According to ML-r²SCAN, AgK<sub>2</sub>NbO<sub>4</sub> (space group P-3) has a predicted minimum vertical gap between the valence and conduction bands of 3.40 eV. At the ML-r²SCAN level, the (010) face of orthorhombic bismuth trifluoride shows a direction-averaged surface stress (tensile positive) of 0.54 N/m.